ML estimates for known or invented materials (not first-principles results).

compound  symmetry  functional  estimated hydrostatic deformation potential of the lowest direct gap (dE/d ln V) [eV]
Sc4TeSi2O9F6  No. 63  ML-r2SCAN  -2.30
NaCrGe2O6 pyroxene  -  ML-r²SCAN+U  -3.50
LaSeF  P63/mmc  ML-r2SCAN  0.26
lanthanum tungsten oxide (La2W3O12)  No. 32  ML-r2SCAN  -0.84
calcium indium fluoride (CaIn2F8)  No. 12  ML-r2SCAN  -3.99
cesium rubidium cobalt oxide (CsRb2CoO2)  No. 139  ML-r2SCAN  -0.91
Ti2CN4  No. 62  ML-r2SCAN  -0.54
Cs3VP3O9N  P213  ML-r²SCAN+U  -0.62
AcIClF  R3m  ML-r²SCAN+rVV10  0.11
monoclinic La2SiO5  -  ML-r2SCAN  -2.26
V7Zn2Cd14PO36  No. 2  ML-r2SCAN  -1.74
Al2SiO2N2  No. 160  ML-r2SCAN  -7.93
magnesium indium oxide (Mg4In2O7)  No. 194  ML-r2SCAN  -3.43
Bi3Sb9Te3As4S9  P1  ML-r²SCAN+rVV10  2.43
magnesium iron oxide (Mg10Fe5O28)  No. 5  ML-r²SCAN+U  -0.09
ZnGeWO6  No. 163  ML-r2SCAN  0.16